Rough figures, taken from calculations and perturbed at random.

We consider substitutional Li on the Zn site adjacent to substitutional Mg on the Zn site in wurtzite zinc monoxide, for which the approximate HSE (0/-) level's depth below the conduction band minimum is about 2.92 eV.
Based on approximate r²SCAN, the impurity segregation energy (interface minus bulk GaAs) for substitutional Ge on the Ga or In site at the In₀.₂₅Ga₀.₇₅As/GaAs(001) heterointerface (at a coverage of 1.56 × 10¹⁴ atoms cm⁻²) is estimated at 0.0 eV.
The approximate r²SCAN+rVV10 with HSE06 band edges number for the n-SBH of a Cu (110) contact to single-layer GaSe (remark: this method failed a lab check: a barrier's change between two contacts, against spectra) is about 0.47 eV.
Turning to Se substituting for Ge or Si at the Si₀.₅Ge₀.₅/Si(110) heterointerface (at a coverage of 0.6 × 10¹⁴ atoms cm⁻²) (remark: the alloy is an ordered stand-in), the approximate r²SCAN segregation energy from bulk Si amounts to about -0.03 eV.
For the (2+/-) level relative to the valence band maximum of substitutional N on the O site in baddeleyite-type hafnium dioxide, approximate PBE0 yields 1.5 eV.
The approximate HSE data give the site energy inside Si₀.₇₅Ge₀.₂₅ with respect to that inside Si for Ga substituting for Ge or Si at the Si₀.₇₅Ge₀.₂₅/Si(001) heterointerface (at a coverage of 1.69 × 10¹⁴ atoms cm⁻²) (remark: the alloy is an ordered stand-in) as -0.2 eV.
Note that the approximate r²SCAN+rVV10 with HSE06 band edges band offset CBM(PtSSe) − CBM(BiTeCl) for a vertical PtSSe/BiTeCl heterostructure of monolayers is 1.30 eV.
Turning to substitutional N on the O site adjacent to substitutional Si on the Ge site in rutile germanium oxide (P4₂/mnm), the approximate r²SCAN lowest energy found relative to the nearest-neighbour configuration for defects 3.35 Å apart in charge state -1 amounts to about 0.0 eV.
Within the approximate HSE approximation, the Em (3D) for interstitial W (Wᵢ) diffusion in lithium metatantalate (LiTaO₃) (R3c, rhombohedral, 6+ charge state) (remark: In r2SCAN a form with the displaced host atom further from the guest, or the host further rearranged, lies up to 0.2 eV below the lowest compact form; In r2SCAN the search met a form with two or more host atoms on other elements' sites, 3.4 eV under the path's top; The lowest form's or the saddle's largest moves, in the smaller cell and then in HSE06, add up to over 0.8 Å, so HSE06's value is less sure) takes the value 4.80 eV.
